Estimated by a model fitted to DFT

According to ML-r²SCAN+rVV10, ZrW2 (100)/K2O (111) (remark: this method failed a lab check: work of separation) has a work of separation of 1.5 J m-2.
At the ML-r²SCAN+rVV10 level, Pnma CaTiO3(001) on Fm-3m Mg2Si(110) shows a work of separation of 1.3 J m-2.